Estimates from a network trained on simulations:

glassy Mn57Si23H20 (mass density 1.973 g cm⁻³) / ML-r2SCAN+rVV10 (remark: a learned potential made the glass) / energy of formation ΔE_f: 0.0 eV/atom
amorphous Sb55Al45 / ML-r2SCAN+rVV10 (remark: a learned potential made the glass) / energy of formation ΔE_f: -0.1 eV/atom
glassy Si0.83B0.08Ba0.06Hf0.03O0.95N0.633 / ML-r2SCAN+rVV10 (remark: a learned potential made the glass) / energy of formation ΔE_f: -2.1 eV/atom
glassy La0.6Hf0.4O0.78N0.613 / ML-r2SCAN+rVV10 (remark: a learned potential made the glass) / energy of formation ΔE_f: -2.8 eV/atom
amorphous Ge28Se38Te34 / ML-r2SCAN+rVV10 (remark: a learned potential made the glass) / energy of formation ΔE_f: -0.1 eV/atom
glassy 57.1SiO2·24.3K2O·12.9P2O5·5.7B2O3 / ML-r2SCAN+rVV10 (remark: a learned potential made the glass) / energy of formation ΔE_f: -2.7 eV/atom
amorphous Al32Te48S20 / ML-r2SCAN+rVV10 (remark: a learned potential made the glass) / energy of formation ΔE_f: -0.5 eV/atom
glassy Al0.5Si0.34B0.16O1.299N0.247 / ML-r2SCAN+rVV10 (remark: a learned potential made the glass) / energy of formation ΔE_f: -2.7 eV/atom
melt-quenched amorphous Fe92Si4P4 / ML-r2SCAN (remark: a learned potential made the glass) / energy of formation ΔE_f: 0.0 eV/atom
glassy Hf0.5Ge0.33B0.17O1.564N0.234 / ML-r2SCAN+rVV10 (remark: a learned potential made the glass) / energy of formation ΔE_f: -2.6 eV/atom
glassy Si30Te56S14 / ML-r2SCAN+rVV10 (remark: a learned potential made the glass) / energy of formation ΔE_f: -0.1 eV/atom
glassy 39.1BaO·18.3Ga2O3·29.6ZnO·13MgO / ML-r2SCAN+rVV10 (remark: a learned potential made the glass) / energy of formation ΔE_f: -2.3 eV/atom
glassy 74.2SnO2·18.3HfO2·7.5In2O3 / ML-r2SCAN+rVV10 (remark: a learned potential made the glass) / energy of formation ΔE_f: -2.1 eV/atom
glassy Ag53Ga4Ge20Te23 / ML-r2SCAN+rVV10 (remark: a learned potential made the glass) / energy of formation ΔE_f: 0.1 eV/atom
glassy Hf0.72Al0.23Zr0.05O1.169N0.477 / ML-r2SCAN+rVV10 (remark: a learned potential made the glass) / energy of formation ΔE_f: -3.0 eV/atom
amorphous Si85Ta15 oxynitride with 36% N / ML-r2SCAN+rVV10 (remark: a learned potential made the glass) / energy of formation ΔE_f: -2.2 eV/atom
melt-quenched amorphous Co80Ca20 / ML-r2SCAN (remark: a learned potential made the glass) / energy of formation ΔE_f: 0.1 eV/atom
glassy Ge42As23Te35 / ML-r2SCAN+rVV10 (remark: a learned potential made the glass) / energy of formation ΔE_f: 0.1 eV/atom
glassy Ge0.75Al0.23P0.02O0.948N0.632 / ML-r2SCAN+rVV10 (remark: a learned potential made the glass) / energy of formation ΔE_f: -1.4 eV/atom
glassy Al0.49Si0.26Hf0.25O0.702N0.702 / ML-r2SCAN+rVV10 (remark: a learned potential made the glass) / energy of formation ΔE_f: -2.3 eV/atom
glassy 86.6HfO2·10.3GeO2·3.1Nb2O5 / ML-r2SCAN+rVV10 (remark: a learned potential made the glass) / energy of formation ΔE_f: -3.5 eV/atom
glassy 73.4HfO2·21.5La2O3·5.1Y2O3 / ML-r2SCAN+rVV10 (remark: a learned potential made the glass) / energy of formation ΔE_f: -3.8 eV/atom
amorphous In49Sn29Si13Al9 oxide / ML-r2SCAN+rVV10 (remark: a learned potential made the glass) / energy of formation ΔE_f: -2.1 eV/atom
amorphous Ge25Si10Te47S18 / ML-r2SCAN+rVV10 (remark: a learned potential made the glass) / energy of formation ΔE_f: -0.1 eV/atom
amorphous Ge35Te30Se35 / ML-r2SCAN+rVV10 (remark: a learned potential made the glass) / energy of formation ΔE_f: -0.1 eV/atom
glassy Ga6Te24Se70 / ML-r2SCAN+rVV10 (remark: a learned potential made the glass) / energy of formation ΔE_f: 0.0 eV/atom
amorphous Ni49H51 at 1.731 g/cm³ / ML-r2SCAN+rVV10 (remark: a learned potential made the glass) / energy of formation ΔE_f: 0.1 eV/atom
glassy Hf0.41Al0.38P0.14Si0.07O1.742N0.092 / ML-r2SCAN+rVV10 (remark: a learned potential made the glass) / energy of formation ΔE_f: -3.2 eV/atom
amorphous Fe37Co18Mo20B25 / ML-r2SCAN (remark: a learned potential made the glass) / energy of formation ΔE_f: 0.0 eV/atom
glassy Si87B13 (mass density 2.422 g cm⁻³) / ML-r2SCAN+rVV10 (remark: a learned potential made the glass) / energy of formation ΔE_f: 0.3 eV/atom
glassy 44.9Ta2O5·30.4SiO2·24.6ZrO2 / ML-r2SCAN+rVV10 (remark: a learned potential made the glass) / energy of formation ΔE_f: -3.1 eV/atom
glassy N41Se59 (mass density 2.305 g cm⁻³) / ML-r2SCAN+rVV10 (remark: a learned potential made the glass) / energy of formation ΔE_f: 0.2 eV/atom